interface of BiScO3 with BaxSr1−xTiO3 (x = 0.5), coherently strained to (001)-oriented AgNbO3 by an ML model of a dielectric-dependent hybrid with spin–orbit coupling (remark: this method failed a lab check) → valence band discontinuity ΔE_v (positive if higher in BiScO3) 0.66 eV
amorphous SrSiOx (Sr:Si = 60:40) by ML-r²SCAN+rVV10 (remark: a learned potential made the glass) → formation energy E_f -3.23 eV per atom
crystalline Zr3MoN4/amorphous SiO2 interface by ML-r²SCAN (remark: a learned potential made the glass) → unrelaxed work of separation 1.33 J/m2
TlZnRaSbSe2 (space group P2221) by ML-r²SCAN+D4 → bulk modulus B 34.2 GPa
amorphous PHfTiOx (P:Hf:Ti = 52:34:14) by ML-r²SCAN+rVV10 (remark: a learned potential made the glass) → mass density (ρ) 4.58 g/cc
Nd3GaS6 (space group Pnnm), (010) surface by ML-r²SCAN (remark: 4f levels left out) → ionisation energy 5.83 eV
orthorhombic OsAs2(010) on top of orthorhombic BaSiO3(001) by ML-r²SCAN+rVV10 with HSE06 band edges → valence band discontinuity ΔE_v (positive if higher in OsAs2) 2.11 eV
film of trigonal SiO2(10-10) on hexagonal Cr2AlC(0001) by ML-r²SCAN+rVV10 (remark: this method failed a lab check) → W_sep 3.74 J/m2